Estimated by a model fitted to DFT

monoclinic hafnium(IV) oxide, pair made of an interstitial N atom and a Re-on-Hf substitution by estimated hybrid DFT (HSE06) (remark: shallow levels aren't counted) => charge-state transition level (1-/2-) referenced to the VBM 3.63 eV